compound & space group & case & functional & result \\
\hline
Sc$_{3}$NiPt$_{2}$ & P$\bar{3}$m1 & (0001) facet & ML-RPBE & RPBE adsorption energy of H -0.39 eV \\
B2 Cu1 Nb5 & I4/mcm & (1 0 1) surface plane & an ML model of the study of adsorption in HSE06 (starting from r²SCAN's structures) & E$_{ads}$(S) from HSE06 -3.58 eV \\
TaNb$_{2}$Ge & I$\bar{4}$ & (100) facet & ML-r2SCAN & meta-GGA (r2SCAN) adsorption energy for *S -3.56 eV \\
Hf$_{2}$Bi$_{2}$N & R$\bar{3}$m & (01$\bar{1}$2) facet & ML-RPBE & RPBE adsorption energy of N -0.07 eV \\